compound & functional & remark & electron barrier [eV] \\
\hline
GaN(0001) with an Yb overlayer & ML-r2SCAN with HSE06 band edges & this method failed a lab check & 0.8 \\